Provenance: each value below was estimated by a machine-learned model emulating the named method, and none was calculated or measured. Some random noise has been added.

The binding energy of the added interstitial that ML-estimated DFT-HSE06 assigns to a vacant site bordered by four Bi in substitutional positions in Ge after capturing the Ag_i defect (remark: all defects neutral) is 0.74 eV.
Applied to a complex of a single vacancy and a Ti interstitial defect (V_{Si}–Ti_{i}) in diamond cubic Si (Fd-3m), ML-estimated DFT-HSE06 gives the binding energy E_b (neutral defects, energy released on pairing) as about 2.9 eV.
The value we adopt for the ML-estimated DFT-HSE06 E<sub>b</sub> for neutral pair from neutral constituents (isolated defects minus complex) of an interstitial S atom next to Li at a substitutional site in Ge is 2.1 eV.
Density functional theory with ML-estimated DFT-HSE06 puts the binding energy of the complex (> 0 is attractive) for neutral defects for a complex of gold in an interstitial position and boron in an interstitial position (Au_i–B_i) in zincblende Si0.5Ge0.5 (an ordered alloy) at 1.7 eV.
ML-estimated DFT-HSE06 puts the complex binding energy for neutral defects (positive = bound) for Au on Ge's site next to Cr on Ge's site in zinc-blende SiGe (F-43m, an ordered alloy) at 0.70 eV.
Result for a defect pair of a Ni interstitial defect and a Zr interstitial defect (Ni_{i}–Zr_{i}) in diamond cubic silicon, ML-estimated DFT-HSE06 level, E_bind for neutral pair from neutral constituents (> 0 is attractive): 0.88 eV.
For reference, the ML-estimated DFT-HSE06 cluster binding energy (isolated neutral vacancy and dopants minus the neutral cluster) for a cluster of one B and three Sn substituted next to a vacancy in diamond-cubic germanium (Fd-3m) is 1.7 eV.
For a Mo–Ru defect pair (Mo_i–Ru_i) in Ge (germanium), we find the ML-estimated DFT-HSE06 pairing energy (neutral pair from neutral constituents, isolated defects minus complex) to be about 1.1 eV.
The ML-estimated DFT-HSE06 association energy (neutral defects, isolated defects minus complex) for a S–Ru defect pair (S_{Si}–Ru_{i}) in zinc-blende SiGe (F-43m, no. 216, long-range-ordered alloy) is about 1.2 eV.
Method: ML-estimated DFT-HSE06; property: interstitial detachment energy (cost of moving the added interstitial far from the cluster, all species neutral); structure: the vacancy-centred SV cluster in diamond-cubic Ge (Fd-3m) after capturing interstitial Li; value: 2.3 eV.
The ML-estimated DFT-HSE06 attachment energy (one extra neutral interstitial joining a neutral cluster, positive if bound) for a vacancy whose nearest neighbours include three Zn in Si-I with an extra H atom between lattice sites attached is 2.6 eV.
For the pairing energy (neutral defects, energy cost of separating the pair) for a rhenium–cobalt defect pair (Re(Si)–Co(i)) in Si, the ML-estimated DFT-HSE06 value is 1.76 eV.
When the complex formed when an extra Cr atom between lattice sites joins a complex of one vacancy and four Te on adjoining lattice sites in diamond cubic silicon (Fd-3m, no. 227) is treated with ML-estimated DFT-HSE06, the sequential binding energy (energy with which the preformed neutral cluster holds one further neutral interstitial) is 0.05 eV.
[ML-estimated DFT-HSE06] The interstitial trapping energy for a single Ru interstitial bound to a complex of one vacancy and three Al on adjoining lattice sites in germanium (Ge) (remark: all defects neutral) is 2.9 eV.
For a system consisting of the Mo interstitial attached to a complex of one vacancy and two As on adjoining lattice sites in diamond cubic silicon, the ML-estimated DFT-HSE06 interstitial binding energy (relative to the existing neutral cluster and a distant neutral interstitial, positive if bound) is 2.49 eV.
